Task: estimate the ML-r2SCAN+D3 result for amorphous Si–Sb–Te–Se (13 at.% Si, 28 at.% Sb, 15 at.% Te and 44 at.% Se) (remark: a learned potential made the glass).
Answer: predicted bandgap without tail states 1.56 eV

Task: estimate the ML-r²SCAN result for the (122) surface plane of Li2Zr6Zn6Ir5Rh (Amm2, no. 38).
Answer: E_surf 1.68 J m⁻²

Task: estimate the ML model of a dielectric-dependent hybrid + spin-orbit coupling result for a β-(AlxGa1−x)2O3 (x = 0.625)/β-Al1.25In0.5Ga0.25O3 heterostructure, (−201) orientation, at the in-plane lattice constant of β-In0.25Ga1.75O3 (remark: this method failed a lab check).
Answer: CBM of β-Al1.25In0.5Ga0.25O3 relative to β-Al1.25Ga0.75O3 -0.28 eV

Q: What does ML-r2SCAN+rVV10 with HSE06 band edges give for Ca(001) on La2O3(0001) (A-type sesquioxide structure)?
A: The n-type SBH is 0.70 eV.

Q: What does ML-r2SCAN+rVV10 give for the (2-1-13) surface plane of TbAg3Se3 (R-3, no. 148) (remark: 4f levels left out)?
A: The E_vac − E_VBM is 5.38 eV.

Task: estimate the ML-HSE06 + spin-orbit coupling result for In0.5625Al0.4375As0.875Sb0.125/InAs on GaP0.125Sb0.875(110) (remark: this method failed a lab check).
Answer: CBM of InAs relative to In0.5625Al0.4375As0.875Sb0.125 -0.45 eV

Q: What does ML-r2SCAN+rVV10 with HSE06 band edges give for P-3m1 La2O3 (0001)/P3121 GaAsO4 (0001)?
A: The VBM of La2O3 relative to GaAsO4 is 1.85 eV.

Task: estimate the ML-HSE06 result for C13H15NO4Zn (P-1).
Answer: predicted Eg 4.37 eV

Task: estimate the ML-r²SCAN result for TeMoAsPO9 (P-1).
Answer: αV/3 at 300 K 12.3 ×10⁻⁶ K⁻¹

Q: What does ML-r2SCAN+rVV10 give for Fm-3m Cu (111) with a F-43m InSb (110) overlayer, coincidence cell 2 (remark: this method failed a lab check)?
A: The interfacial work of separation is 1.66 J m⁻².

Task: estimate the ML-r²SCAN result for the (101) surface plane of Ba2CuWO6 (I4/mmm, no. 139).
Answer: E_surf 0.92 J m⁻²

Q: What does ML-r²SCAN give for Ba6AgIn3 (P21/m, no. 11)?
A: The plasma frequency is 1.29 eV.